Task: estimate the ML-r2SCAN+rVV10 result for AgMg2BSe4 (space group I-42m) (at 300 K).
Answer: four phonon percent of heat carrying phonons scattering 18.0

Task: estimate the ML-r2SCAN shifted to the HSE06 gap result for potassium scandium titanium selenide (K3Sc3TiSe8) (space group R-3m).
Answer: refractive index at long wavelengths 2.58

Task: estimate the ML-r2SCAN meta-GGA result for Tl2SrOsO6 (space group R-3).
Answer: distance to the next valence band 0.895 eV

Task: estimate the ML-r2SCAN meta-GGA result for InNi2Pt intermetallic (space group I-4m2).
Answer: density 12.7 g/cm³